# A fitted model's guesses for possibly hypothetical materials (not first-principles results)

digallium pentatelluride (Ga2Te5) (space group C2/m), pair of Ga_Te and Te_Ga antisite defects, charge: 0
functional: ML-r2SCAN+rVV10
swap energy ΔE_swap for two nearby atoms: 1.87 eV

monolayer ZrS3 on Pt(111)
functional: ML-r2SCAN+rVV10
ideal work of separation (unrelaxed): 1.41 J/m2

In18Se52Te30 glass
functional: ML-r2SCAN with HSE06's shift
remark: a learned potential made the glass; this method failed a lab check
predicted Tauc optical gap: 0.86 eV

CO (space group P63/mmc)
functional: ML-HSE06
ε_inf: 2.63

PbTiO3/LaScO3 interface, coherently strained to (001)-oriented Ba0.5Pb0.5Zr0.5Ti0.5O3
functional: an ML model of a dielectric-dependent hybrid + spin-orbit coupling
remark: this method failed a lab check
ΔEc (second layer relative to the first layer): 2.80 eV

AlBi2Y5 (space group Pnma)
functional: ML-r2SCAN+rVV10
bulk modulus: 60 GPa

Ga0.49Zn0.29In0.22O1.35 glass
functional: ML-r2SCAN
remark: a learned potential made the glass
static relative permittivity εr: 12.9

BFe6Sn2 (space group Fm-3m)
functional: ML-r2SCAN, quasi-harmonic to first order
mean linear thermal expansion coefficient at 300 K from r2SCAN: 15.5 10⁻⁶/K

BaCa4Se5 (space group R-3m), selenium vacancy migration, ion charge: 2, path: the easiest
functional: ML-HSE06 on a learned potential's paths
migration barrier: 1.59 eV

cadmium germanium diphosphide (CdGeP2) (space group I-42d), Cd_i migration, ion charge: 2, path: the easiest
functional: ML-HSE06 on a learned potential's paths
migration barrier: 0.23 eV

Nb3GeSe6 (space group Pnma), (210) surface
functional: ML-r2SCAN+D4
E_vac − EF: 4.95 eV

Ba3Li2TiNiP4 (space group P-1)
functional: ML-r2SCAN+rVV10
ΔHf: -1.10 eV per atom

VSn2/F-terminated diamond(111) contact
functional: ML-r2SCAN
interfacial energy γ: -4.50 J/m2

AlIr2LaSc (space group I-4m2)
functional: ML-r2SCAN
ΔHf: -0.96 eV per atom

amorphous Al66Y28La6 oxide
functional: ML-r2SCAN+rVV10
remark: a learned potential made the glass
E-modulus: 123 GPa

ZnS1−xTex (x = 0.5625)/AlxGa1−xAs (x = 0.625) interface, coherently strained to (110)-oriented Al0.3125Ga0.6875P
functional: ML-HSE06 + spin-orbit coupling
remark: this method failed a lab check
ΔEv (first layer relative to the second layer): -0.03 eV

BiCoFe2O9Sb2 (space group Pbcm)
functional: ML-HSE06
ε_inf: 5.38

phosphorene monolayer contacted by graphite
functional: ML-r2SCAN+rVV10
ideal work of separation (unrelaxed): 0.34 J/m2

PPt4Rh2Zn2 (space group I4/mmm)
functional: ML-r2SCAN
predicted band gap Eg: 0.00 eV

Hf6PtSb2 (space group P-62m), (11-21) surface
functional: ML-r2SCAN
γ_surf: 1.76 J/m2

GaP/GaSb interface, coherently strained to (001)-oriented GaSb
functional: ML-HSE06 + spin-orbit coupling
remark: this method failed a lab check
ΔEc (second layer relative to the first layer): 0.64 eV

CuGd2KS4 (space group Cmcm), (001) surface
functional: ML-r2SCAN+rVV10
ionization energy: 4.51 eV

SrNiAu (space group Imma)
functional: ML-r2SCAN
bulk modulus: 81 GPa

NiPtRuVY4 (space group Amm2)
functional: ML-r2SCAN
ΔHf: -0.50 eV per atom